ML-r²SCAN predicts that TiTaPtGa [F-43m] has a formation enthalpy of -0.55 eV per atom. ML-r²SCAN gives AcMnN2 [Cmce] a bulk modulus of 125 GPa. ML-r2SCAN+rVV10 gives the (13-3) surface plane of Ga5As3S3 [Cm] a surface formation energy of 0.77 J/m². ML-r²SCAN predicts that Sc6PdGa5 [Cmmm] has a G of 36.8 GPa. ML-r²SCAN predicts that Na6O(PO4)Cl [F-43m] (temperature: 300) has a lattice contribution to the thermal conductivity at 300 K (directional average, single isotope per element, r2SCAN + BTE) of 1.64 W/m·K. ML-r²SCAN predicts that La4Ga7CoNi2Rh3 [Ibam] has a resistivity ρ at 300 K of 84 micro-ohm cm. ML-r²SCAN gives amorphous 44.3ZrO2–42SiO2–11.9In2O3–1.7B2O3 (mol%) (remark: a learned potential made the glass) a static k value of 12.2. ML-r2SCAN with HSE06 band edges predicts that the Si (111)–Ti3Ga interface, with interfacial S (remark: this method failed a lab check) has an electron barrier height of 0.36 eV. ML-r²SCAN predicts that Sr3Pr2Ga2Cu3 [I-42m] has a ħω_p of 1.99 eV. ML-r2SCAN+U gives SiV2MoO6 [R3] a bulk modulus of 215 GPa. ML-RPBE gives the (100) surface plane of Mg8Ni7RuRh8Al8 [I-4m2] a DFT (RPBE) adsorption energy for O* of -0.84 eV. ML-r2SCAN+rVV10 gives amorphous 40.9SiO2–34.4BaO–17.2ZrO2–7.5La2O3 (mol%) (remark: a learned potential made the glass) a ΔE_f of -3.35 eV per atom. ML-r2SCAN+rVV10 with HSE06 band edges gives the tetragonal GeO2 (100)/orthorhombic Sr2SnS4 (100) heterojunction a valence band offset of the film with respect to the substrate of -2.67 eV. ML-r2SCAN with hybrid band edges gives the ML WS2–a-Ba0.7Mg0.3O interface (remark: a learned potential made the glass; this method failed a lab check) a conduction-edge offset (insulator minus the semiconductor) of 2.91 eV. ML-r2SCAN+rVV10 predicts that a ZrSiS contact to ML antimonene has a work of separation without relaxation of 0.29 J/m². an ML model of a dielectric-dependent hybrid+SOC gives β-AlGaO3/β-Al0.5In0.25Ga1.25O3 on β-Al1.25Ga0.75O3(−201) (remark: this method failed a lab check) a conduction band offset of the second layer with respect to the first layer of -0.69 eV. ML-HSE06+SOC gives the Al0.1875Ga0.8125As0.4375P0.5625/In0.4375Al0.5Ga0.0625P interface on a (001) GaP substrate (remark: this method failed a lab check) a conduction band offset of the second layer with respect to the first layer of -0.32 eV. ML-r²SCAN gives Sc2CrAl3 [P2_12_12] a predicted electronic band gap of 0.00 eV. ML-r2SCAN+rVV10 with HSE06 band edges predicts that the tetragonal BaAl2Te4 (100)/cubic ZrO2 (110) heterojunction, fit 2 has a valence band offset of the film with respect to the substrate of 1.46 eV. ML-r²SCAN predicts that the (112) surface plane of Th7TaSb7Te10 [P4/mmm] has a work function φ of 3.90 eV. ML-r2SCAN+rVV10 gives the (100) surface plane of Dy9MoS8F14 [P-1] a surface formation energy of 0.92 J/m². ML-r²SCAN predicts that Zn2ScTaO6 [P2_12_12_1] (remark: without LO-TO splitting) has a highest-frequency Γ mode without LO–TO splitting of 811 1/cm. ML-r²SCAN predicts that Dy2ZnS4 [Pnma] has a formation enthalpy of -2.01 eV per atom. ML-r2SCAN with HSE06 band edges gives interstitial H in SrMg3SiN4 [I4_1/a] (in the growth regime where the defect forms most readily) (remark: further charges may be stable) a formation energy with the Fermi level at midgap of 1.02 eV. ML-r²SCAN predicts that amorphous Hf60C17W18Ta5 oxide (remark: a learned potential made the glass) has a static k value of 13.9. ML-r²SCAN gives a stack with a mixed oxide of lutetium (50%) and yttrium (50%) between amorphous SiO2 and amorphous HfO2 (remark: a learned potential made the glass; this method failed a lab check; the HfO2 is largely crystalline) a ΔVt of -0.312 V. ML-r²SCAN predicts that amorphous La61Sr25Zr14 oxide (remark: a learned potential made the glass) has a static k value of 22.8. ML-r2SCAN+rVV10 gives CsSi3P2 [C2/m] a predicted electronic band gap of 0.91 eV. ML-r²SCAN gives the (001) surface of Al5Ru2 [I4/mmm] a surface formation energy of 1.15 J/m². ML-r2SCAN with HSE06's shift gives amorphous Ge5Ag46Te49 (remark: a learned potential made the glass; this method failed a lab check) a predicted optical gap E_opt from Tauc extrapolation of 0.71 eV. ML-r²SCAN gives amorphous SiO2/HfO2 with an oxide layer of 50% B and 50% Po (remark: a learned potential made the glass; this method failed a lab check; the HfO2 is largely crystalline) a ΔVt of -0.867 V. ML-r²SCAN gives KHf(CO3)(PO4) [P2_1] a low-frequency dielectric constant of 7.6.